# Surrogate-model predictions

When the GaSb0.75As0.25/Cd0.875Mg0.125S0.625Se0.375 heterojunction, strained to GaSb (001) is calculated with ML-HSE06 + SOC (remark: this method failed a lab check), the barrier height for electrons going from GaAs0.25Sb0.75 to Cd0.875Mg0.125S0.625Se0.375 is -0.20 eV. We ran ML-DFT-r2SCAN on the interchange of one Fe atom and one Ca atom in CaFe6Al6 [Immm, orthorhombic] (charge: 0) and found that its total energy change on exchanging the positions of two nearby atoms is 2.21 eV. When TaAu2Cu [Pmmn, orthorhombic] is calculated with ML-DFT-r2SCAN, the formation energy from the elements is -0.04 eV atom⁻¹. When CoLa2S3 [P-3m1] is calculated with ML-r²SCAN, from the Fermi surface, the average unscreened plasma frequency is 1.43 eV. When Sr2GeAuF7 [P2/m] is calculated with ML-DFT-r2SCAN, the low-frequency dielectric constant is 8.2. We ran ML-DFT-r2SCAN on Ba and Ru on each other's sites in BaRuSnP [P4/nmm] (charge: 0) and found that its total energy change on exchanging the positions of two nearby atoms is 5.30 eV. We ran ML-r²SCAN+rVV10 on Na3Cd3Cu5As2S10 [Pmm2, orthorhombic] and found that its κL (avg., isotopically pure, 300 K, r2SCAN-BTE) is 0.82 W m-1 K-1. When Nb4N5 [I4/m] is calculated with ML-DFT-r2SCAN, the intraband plasma frequency is 4.91 eV.